Surrogate-model predictions

At the ML-predicted r2SCAN+rVV10 level, Fm-3m ThGe(100) on I4/mcm V5Si3(100) shows a work of interfacial separation of 3 J/m2.